Estimated by a model fitted to DFT

formula & theory & remark & W$_{sep}$ [J m-2] \\
\hline
ZrSi(001)/InTaO$_4$(010) interface & ML-r²SCAN+rVV10 & this method failed a lab check: work of separation & 1.85 \\
bcc W(110)/Cu$_2$ZnGeSe$_4$(101) interface & ML-r²SCAN+rVV10 & this method failed a lab check: work of separation & 2.72 \\
Ca$_4$As$_2$O(001)/tetragonal ZrO$_2$(001) interface & ML-r²SCAN+rVV10 & - & 0.95 \\
Au(100)/KH(100) interface & ML-r²SCAN+rVV10 & this method failed a lab check: work of separation & 0.93 \\